Estimates, from a fitted model

Columns: ML-estimated total thermal conductivity [W m⁻¹ K⁻¹]; ML-estimated modulus of compression [GPa]; ML-estimated Debye temperature [K]
Y0.95Sc0.05VO4 8.8 134 477
Cu2Cr2HoPO12 2.28 77 388
Hg3Zn2Be2MgTe8 0.77 46.9 187
LaTlS2 1.22 39.9 195
V1.1Se0.2Te1.8 1.23 43.9 186
ZnGa4Hg5S12 0.93 47.2 208
P-421c SnK4S4 1.04 19.0 201
La2Rb7SbI6Cl12 0.358 13.1 134
Ga3Ti2Na15Si6C2 1.49 35.1 333
ZrSe0.72S0.18 6.9 111 316
TiGeBr4Cl4 0.76 8.8 133
Cd2Ge0.12Si0.88 3.79 63 258
YbNaH4 3.50 27.6 319
GaAgEu 13.1 50.1 188
Se7Rh4O 3.08 127 267
Ag11CsSe3S3 0.207 46.9 152
InMoZr 15.2 131 297
Ni3Na2S4 3.42 47.0 307
GaK3P2 1.65 22.6 233
Zr(NiAs)2 12.4 139 315
GaNaS2 3.50 36.0 265
Hg3Sn3Hf2K6Te16 0.403 18.7 131
Ga2SiO5 6.5 147 603
YNbFeSe5 1.14 55 236